Q: What does ML-r2SCAN+rVV10 give for hexagonal WS2(0001) deposited on cubic CdS(110) (remark: this method failed a lab check)?
A: The work of separation is 0.25 J/m².

Q: What does ML-DFT-r2SCAN give for the (10-1) surface plane of double perovskite lanthanum magnesium titanate (from the bulk band edges)?
A: The ionization energy is 6.30 eV.